# Values estimated by a neural network for real and hypothetical materials

Formula  Method  Remark  Result
Si0.9P0.1O2.05/Si  ML-r²SCAN with hybrid band edges  a learned potential made the glass; this method failed a lab check  conduction band offset (Si0.9P0.1O2.05 relative to Si) 3.18 eV
Zr2Nd2O7/GaN  ML-r²SCAN with hybrid band edges  a learned potential made the glass; this method failed a lab check; 4f levels left out  conduction band offset (Zr2Nd2O7 relative to GaN) 1.54 eV
La0.8Zn0.2O1.4/ML MoSe2  ML-r²SCAN with hybrid band edges  a learned potential made the glass; this method failed a lab check  conduction band offset (La0.8Zn0.2O1.4 relative to MoSe2) 3.13 eV
In0.5Si0.5O0.7N0.7/4H-SiC  ML-r²SCAN with hybrid band edges  a learned potential made the glass; this method failed a lab check  conduction band offset (In0.5Si0.5O0.7N0.7 relative to 4H-SiC) -0.98 eV
Al0.8Ba0.2O1.4/SiGe  ML-r²SCAN with hybrid band edges  a learned potential made the glass; this method failed a lab check  conduction band offset (Al0.8Ba0.2O1.4 relative to SiGe) 2.19 eV
amorphous Ti0.6Dy0.4O1.6 on 4H-SiC  ML-r²SCAN with hybrid band edges  a learned potential made the glass; this method failed a lab check; 4f levels left out  conduction band offset (Ti0.6Dy0.4O1.6 relative to 4H-SiC) -0.31 eV
amorphous Ti0.9Sn0.1O2 on 4H-SiC  ML-r²SCAN with hybrid band edges  a learned potential made the glass; this method failed a lab check  conduction band offset (Ti0.9Sn0.1O2 relative to 4H-SiC) -0.37 eV
amorphous P0.9Be0.1O2.35 on GaN  ML-r²SCAN with hybrid band edges  a learned potential made the glass; this method failed a lab check  conduction band offset (P0.9Be0.1O2.35 relative to GaN) 4.86 eV
Sm2O3/Si3Ge  ML-r²SCAN with hybrid band edges  a learned potential made the glass; this method failed a lab check; 4f levels left out  conduction band offset (Sm2O3 relative to Si3Ge) 1.68 eV
Si0.7Ta0.3O1.31N0.56/ML MoS2  ML-r²SCAN with hybrid band edges  a learned potential made the glass; this method failed a lab check  conduction band offset (Si0.7Ta0.3O1.31N0.56 relative to MoS2) 1.53 eV
Al0.7B0.3O1.5/GaN  ML-r²SCAN with hybrid band edges  a learned potential made the glass; this method failed a lab check  conduction band offset (Al0.7B0.3O1.5 relative to GaN) 3.31 eV
Ti0.6Lu0.4O1.8/4H-SiC  ML-r²SCAN with hybrid band edges  a learned potential made the glass; this method failed a lab check  conduction band offset (Ti0.6Lu0.4O1.8 relative to 4H-SiC) -0.26 eV
Si0.8Sr0.2O1.8/4H-SiC  ML-r²SCAN with hybrid band edges  a learned potential made the glass; this method failed a lab check  conduction band offset (Si0.8Sr0.2O1.8 relative to 4H-SiC) 2.42 eV
amorphous Ti0.6Zr0.4O2 on 4H-SiC  ML-r²SCAN with hybrid band edges  a learned potential made the glass; this method failed a lab check  conduction band offset (Ti0.6Zr0.4O2 relative to 4H-SiC) -0.26 eV
Be0.8La0.2O1.1/ML MoS2  ML-r²SCAN with hybrid band edges  a learned potential made the glass; this method failed a lab check  conduction band offset (Be0.8La0.2O1.1 relative to MoS2) 3.76 eV
N2O5/ML WSe2  ML-r²SCAN with hybrid band edges  a learned potential made the glass; this method failed a lab check  conduction band offset (N2O5 relative to WSe2) 0.80 eV
amorphous Al2Zn2O5 on GaN  ML-r²SCAN with hybrid band edges  a learned potential made the glass; this method failed a lab check  conduction band offset (Al2Zn2O5 relative to GaN) 1.02 eV
amorphous Al0.9Sn0.1O1.55 on Si  ML-r²SCAN with hybrid band edges  a learned potential made the glass; this method failed a lab check  conduction band offset (Al0.9Sn0.1O1.55 relative to Si) 0.76 eV
Dy0.8Zr0.2O1.6/4H-SiC  ML-r²SCAN with hybrid band edges  a learned potential made the glass; this method failed a lab check; 4f levels left out  conduction band offset (Dy0.8Zr0.2O1.6 relative to 4H-SiC) 0.01 eV
AlTaO4/ML WS2  ML-r²SCAN with hybrid band edges  a learned potential made the glass; this method failed a lab check  conduction band offset (AlTaO4 relative to WS2) 1.15 eV
amorphous SiTiO4 on InAlAs2  ML-r²SCAN with hybrid band edges  a learned potential made the glass; this method failed a lab check  conduction band offset (SiTiO4 relative to InAlAs2) 1.16 eV
Ca0.6Si0.4O1.2N0.13/3C-SiC  ML-r²SCAN with hybrid band edges  a learned potential made the glass; this method failed a lab check  conduction band offset (Ca0.6Si0.4O1.2N0.13 relative to 3C-SiC) 2.92 eV
Si0.3Hf0.7O2/InGaSb2  ML-r²SCAN with hybrid band edges  a learned potential made the glass; this method failed a lab check  conduction band offset (Hf0.7Si0.3O2 relative to InGaSb2) 3.37 eV
amorphous Hf0.6Zr0.4O2 on GaP  ML-r²SCAN with hybrid band edges  a learned potential made the glass; this method failed a lab check  conduction band offset (Hf0.6Zr0.4O2 relative to GaP) 1.26 eV